Approximate values: calculated results with some random noise added.

For reference, the approximate r²SCAN metastable transition level above valence band (+5/+4) for C(O)–Ba(Hf) in baddeleyite-type hafnia (remark: the host may rearrange around Ba_Hf–C_O(+4); Ba_Hf–C_O(+4) may not be converged) is -0.9 eV.
With the approximate r2SCAN+rVV10 functional, the unrelaxed work of separation for monolayer ZrS2 on TiC(100) works out to 0.88 J/m².
Here the vacancy formation energy for migration of the Mg(Ta)–v(Ta) pair in bcc tantalum metal (Im3̄m, cubic) is given by approximate r²SCAN as 2.70 eV.
Within the approximate r2SCAN (Ansatz, unrelaxed, k points: 4) approximation, the segregation energy from the bulk for substitutional B on Si site 1 (1 Ti and 4 Si neighbors) in layer 1 of the a-Ti₀.₅₀Si₀.₅₀/Si interface (sample 10) takes the value about -0.74 eV.
The short answer is that the approximate r2SCAN+rVV10 with HSE06 band edges hole barrier from the lower sheet into the upper for a bilayer with PtTeS on top of TiNBr (remark: this method failed a lab check: barrier for holes) is about -0.3 eV.
The work of separation for F-43m ZnTe(110) on P-1 Mg2V2O7(001), according to approximate r2SCAN+rVV10, is about 0.97 J/m².
With approximate HSE06, the segregation energy (from the interior of In0.5Al0.5As) for F as an interstitial at the interface of In0.5Al0.5As on InP(001) (1.43×10¹⁴ per cm²) is about -0.05 eV.
The predicted metastable transition level below conduction band (+1/0) for Oᵢ–Hᵢ in monoclinic IGZO (P2/m, monoclinic, an ordered alloy), using approximate HSE06, is about -0.1 eV.
What does approximate HSE06 give for the metastable transition level below conduction band (+4/+3) of v(O)–N(O) in rhombohedral perovskite LAO? about 4.20 eV.
The short answer is that the approximate HSE06 transition level above valence band (+1/0) for P(Si)–N(O) in α-quartz silicon dioxide is about 1.62 eV.
The metastable transition level below conduction band (+5/+4) that approximate HSE06 assigns to v(O)–C(O) in bixbyite indium(III) oxide (remark: the host may rearrange around C_O–v_O(+4)) is 1.83 eV.
The predicted transition level above valence band (+3/+1) for C on O's site next to Ga on Si's site in alpha-quartz SiO2 (P3221) (remark: C_O–Ga_Si(+3) can rearrange into a lower defect; C_O–Ga_Si(+3) may not be converged; C_O–Ga_Si(+1) has rearranged away from the named sites; C_O–Ga_Si can rearrange into a lower defect; the host may rearrange around C_O–Ga_Si(+3)), using approximate r²SCAN, is 1.04 eV.
The approximate r²SCAN data give the upper bound on the migration barrier (in all three dimensions) for C interstitial migration in polar orthorhombic hafnia (Pca2₁, orthorhombic, q = +4) as about 2.13 eV.
The table lists the approximate HSE06 shift of the band offsets (Al0.25Ga0.75N less GaN) for Te incorporated on the N sublattice at the Al₀.₂₅Ga₀.₇₅N-on-GaN(0001) interface (2.85×10¹⁴ per cm²) as about 0.1 eV.
